## fcc Pt, dilute Sn impurity
ML-DFT-r2SCAN results
solution energy relative to the elemental solute: -1.4 eV

## Nb2SeS5 in P-1
ML-DFT-r2SCAN results
r2SCAN high-frequency relative permittivity: 10

## CaZr(GaO3)2 (13-41) surface in R-3c
ML-DFT-r2SCAN results
surface energy per unit area: 1.1 J/m²

## Ca2Pt2Cu in C2/c
ML-DFT-r2SCAN results
estimated band gap Eg: 0.0 eV

## Co3Mo/silica gate stack
ML-DFT-r2SCAN results
remark: a learned potential made the glass; this method failed a lab check
effective metal work function: 4.2 eV

## YZrIn2 in Pmmn
ML-r2SCAN+rVV10 results
compression modulus: 79 GPa

## Cs2RbScAs2 in P-4m2
ML-DFT-HSE06 results
estimated band gap Eg: 1.6 eV

## CaLaCrTiO6 (10-2) surface in P2_1
ML-r2SCAN+U results
ionisation energy: 4.7 eV

## CaAlNbO5 (20-1) surface in C2/c, from the bulk band edges
ML-DFT-r2SCAN results
ionisation energy: 7.1 eV

## hexagonal CaTa4O11(10-12) grown on rhombohedral SrNiF6(11-20)
ML-r2SCAN+rVV10 results
remark: this method failed a lab check
ideal work of separation: 0.9 J/m²

## bilayer V2SbTe2
ML-r2SCAN+rVV10 results
remark: this method failed a lab check
W_sep: 0.36 J/m²

## CaZrO3 in Pnma, B(i)
an ML model of the study of a defect (r2SCAN, against HSE06's band edges) results
remark: further charges may be stable
defect formation energy (DFE) with EF at the center of the band gap, under defect-favoring growth conditions: -0.9 eV

## InAlN (In content 25%)/AlGaN (Al content 93.75%) heterojunction, (0001) orientation, at the in-plane lattice constant of GaN
ML-HSE06 with spin–orbit coupling results
remark: this method failed a lab check
hole barrier from In0.25Al0.75N into Al0.9375Ga0.0625N: 0.3 eV

## KAc2AgS4 in P6_3/mmc
ML-r2SCAN+rVV10, without spin-orbit coupling, averaged at 300 K, over all directions results
direction-averaged hole mass: 1.6 m₀

## a-Te42Se34Nb24
ML-r2SCAN+rVV10 results
remark: a learned potential made the glass
formation energy E_f: -0.4 eV atom⁻¹

## C10H8Br2N2Pb in P-42m
ML-r2SCAN+rVV10 results
electron band mass: 3 m₀